At the ML-r²SCAN with HSE06 band edges level, NiB on InAlP2(001) (remark: this method failed a lab check) shows an electron barrier of 1.14 eV. At the ML-r²SCAN+rVV10 level, tetragonal YCo₂Al₂ in I4/mmm shows a plasma frequency of 3.48 eV. According to ML-r²SCAN, a pair of Y_Si and Si_Y antisite defects in tetragonal Li₂YSi₂ in I4/mmm (charge: 0) has an energy to exchange two nearby atoms of 4.42 eV. At the ML-r²SCAN level, amorphous Sb69Y18Sc13 oxynitride with 23% N (remark: a learned potential made the glass) shows a predicted gap with tail states of 2.32 eV. At the ML-r²SCAN+rVV10 level, orthorhombic PbIn₂Te₄ in Cccm shows a mean electron mass of 0.29 electron masses. At the ML-r²SCAN+rVV10 with HSE06 band edges level, an In (110) (I4/mmm) contact to La₂SiO₅ (100) (P2₁/c) (remark: this method failed a lab check) shows an electron barrier of 2.32 eV. According to ML-GGA-PBEsol, the (221) surface of Zr2RhIr3Zn2 in Pn-3m has a work function of 4.16 eV. According to ML-r²SCAN+rVV10 with HSE06 band edges, monolayer GaSe on Pd(100) (remark: this method failed a lab check) has an electron barrier of 1.20 eV. According to ML-r²SCAN, orthorhombic AlSi₄As in Pmn2₁ (temperature: 300) has a mean lattice thermal conductivity with one isotope of each element at 300 K by the Boltzmann equation in r2SCAN of 50 W/(m K). According to ML-r²SCAN+rVV10 with HSE06 band edges, a WSi₂ (001) (I4/mmm) contact to BP (111)B (F-43m) (remark: this method failed a lab check) has an electron barrier of 1.21 eV. According to ML-RPBE, the (112) surface of ZrBi in Cmcm has an adsorption energy of H by RPBE of -0.78 eV. According to ML-RPBE, the (51-1) monoclinic Au₈SbAs₂ surface in C2/m has an adsorption energy of CO by RPBE of -0.22 eV.